Estimated by a model fitted to DFT

ML-r2SCAN+rVV10 predicts that Pmmn Cu3Al(001) on P63/mmc Re(10-11) has a W$_{sep}$ of 4.3 J m⁻².
ML-r2SCAN+rVV10 predicts that Ba$_{2}$ZnN$_{2}$(110)/HfSiO$_{4}$(100) has a W$_{sep}$ of 0.74 J m⁻².
ML-r2SCAN+rVV10 predicts that Ca$_{3}$WO$_{6}$(010)/Bi$_{2}$MgO$_{6}$(110) has a W$_{sep}$ of 1.67 J m⁻².
ML-r2SCAN+rVV10 predicts that Cr$_{3}$C$_{2}$(100)/orthorhombic SrZrO$_{3}$(010) (remark: this method failed a lab check: work of separation) has a W$_{sep}$ of 2.35 J m⁻².
ML-r2SCAN+rVV10 predicts that Ni$_{3}$Sn$_{4}$(20$\bar{1}$)/Fe$_{3}$Al$_{2}$Si$_{3}$(001) (remark: this method failed a lab check: work of separation) has a W$_{sep}$ of 2.87 J m⁻².
ML-r2SCAN+rVV10 predicts that Sb(0001) on VN(001) (rock salt structure) (remark: this method has passed no lab check, and failed one on pairs that react) has a W$_{sep}$ of 0.8 J m⁻².
ML-r2SCAN+rVV10 gives Ni$_{3}$B(001)/YNi$_{2}$(100) a W$_{sep}$ of 4.34 J m⁻².
ML-r2SCAN+rVV10 predicts that NdOCl(001)/CeO$_{2}$(111) has a W$_{sep}$ of 0.41 J m⁻².
ML-r2SCAN+rVV10 gives Zr$_{5}$Te$_{4}$(100)/ZnSe(110) (remark: this method failed a lab check: work of separation) a W$_{sep}$ of 0.75 J m⁻².
ML-r2SCAN+rVV10 predicts that ZrH$_{2}$(112)/SrCaSn(100) (remark: this method failed a lab check: work of separation) has a W$_{sep}$ of 1.55 J m⁻².
ML-r2SCAN+rVV10 gives Cu$_{3}$Al(001)/Ca$_{2}$Ge(100) (remark: this method failed a lab check: work of separation) a W$_{sep}$ of 1.5 J m⁻².
ML-r2SCAN+rVV10 gives TiSe$_{2}$(0001)/Li$_{2}$Te(110) (remark: this method failed a lab check: work of separation) a W$_{sep}$ of 0.3 J m⁻².
ML-r2SCAN+rVV10 gives Fddd TiGe2(010) on Pnma MgB4(100) (remark: this method failed a lab check: work of separation) a W$_{sep}$ of 1.42 J m⁻².
ML-r2SCAN+rVV10 predicts that PrH$_{2}$(110)/SrNbO$_{3}$(100) has a W$_{sep}$ of 2.06 J m⁻².
ML-r2SCAN+rVV10 gives P63/mmc Mo2GaC(0001) on Pbca PdSe2(001) (remark: this method failed a lab check: work of separation) a W$_{sep}$ of 3.08 J m⁻².
ML-r2SCAN+rVV10 predicts that TiN(001) in contact with B-terminated ScB$_{2}$(0001) (remark: this method has passed no lab check, and failed one on pairs that react) has a W$_{sep}$ of 2.64 J m⁻².